Estimated by a model fitted to DFT

{"compound": "MgO", "system": "Cl interstitial paired with a Fe-on-Mg substitution", "method": "ML-predicted DFT-HSE06", "binding energy (positive if they attract) (Fe_Mg(0) + Cl_i(-1) → Fe_Mg–Cl_i(-1)) [eV]": 0.8}
{"compound": "HfZrO4", "space_group": "Pc", "system": "Cu migration by the interstitial mechanism, ordered ferroelectric, charge +1", "method": "ML-estimated DFT-r2SCAN", "migration barrier [eV]": 1.19}